# A fitted model's guesses (not first-principles results)

[ML-r2SCAN+rVV10 shifted to the HSE06 gap] NdBiSe3 (space group R3m): photon energy hν at the 1 per micron onset of direct absorption = 1.62 eV
[ML-r2SCAN+rVV10 shifted to the HSE06 gap] C10H7F3P2O2Se (space group P-1): photon energy hν at the 1 per micron onset of direct absorption = 3.95 eV